ML-DFT-r2SCAN gives Sc₄Cu₈SnAuO₈ (Pm) a solar absorptivity of the opaque material of 61 %.
ML-r2SCAN + SOC gives ordered K₁.₅Li₀.₅GeSe₃ (C2/m) a conduction-band spin-splitting constant α of 0.000 eV Å.
ML-DFT-r2SCAN predicts that CdFeCr₄Se₄S₄ (F4̄3m) (300 K) has a lattice contribution to the thermal diffusivity of 3.3 mm²/s.
ML-DD-r2SCANH with spin-orbit coupling predicts that orthorhombic Nd₂TiO₅ (remark: 4f levels left out) has a difference between the lowest direct and fundamental band gaps (E_dir − Eg) in DD-r2SCANH of 0.03 eV.
ML-DFT-r2SCAN predicts that Ni₈La₂Cu (P1̄) has a DOS at EF of 0.7 per eV per atom.
ML-DFT-r2SCAN gives CoWMn2 (Fm-3m) a solar absorptivity of the opaque material of 42 %.
ML-DFT-r2SCAN predicts that ordered K₀.₅Na₁.₅Mo₀.₇₅W₀.₂₅O₄ (P1̄) has an ωLO,max of 968 1/cm.
ML-DFT-r2SCAN predicts that Ti₁₃S₁₄ (Pm) has a C33 of 219 GPa.
ML-r2SCAN+rVV10 with HSE06 band edges predicts that Fm3̄m Cu(110) on top of I4̄2d SiO₂(101) (remark: this method failed a lab check) has a ΦBp of 4.5 eV.
ML-DFT-r2SCAN gives Ba₃MgGa (Cmcm) an interband part of Im ε(ω) at a photon energy of 1.5 eV of 17.
ML-DFT-r2SCAN gives MnNiCo₂ (Imm2) an atomic volume of 11 Å³/atom.
ML-r2SCAN+rVV10 predicts that C₈H₄N₄O₂Mn (C222₁) has an effective mass of holes in the c direction of 14 mₑ.
ML-r2SCAN+rVV10 gives MgGa₂S₄ (Fd3̄m) (300 K) a lattice contribution to the thermal diffusivity of 2.8 mm²/s.
ML-DFT-r2SCAN gives Zn₂OSe (P4/nmm) a r2SCAN-calculated gap in the absence of spin-orbit effects of 0.8 eV.
ML-DFT-r2SCAN predicts that La₂Ir₃CrGe₄ (P4̄m2) has a density of states at the Fermi level with spin-orbit coupling of 0.52 per eV per atom.
ML-r2SCAN+rVV10 with HSE06 band edges predicts that Amm2 BaTiO₃(100)/P2₁/m TiS₃(101̄), coincidence cell 2 has an Ec(BaTiO₃) - Ec(TiS₃) of 0.9 eV.